Learned estimates of DFT results for real and hypothetical materials (not calculations):

Calculations on orthorhombic CGd$_6$In$_2$O$_7$Pt$_4$ (space group Ibam) with ML-r²SCAN yield an interband ε2 (1.5 eV) of 5.29.
Calculations on ZrSc8Ti3N10 (space group Cmcm) with ML-r²SCAN yield an interband ε2 (1.5 eV) of 13.1.
With ML-r²SCAN, we obtain for orthorhombic Ag$_2$Ca$_3$Zn$_2$ (space group Cmmm) an interband ε2 (1.5 eV) of 11.9.
Calculations on tetragonal CaCu$_8$Sb$_4$ (space group I4/m) with ML-r²SCAN yield an interband ε2 (1.5 eV) of 18.8.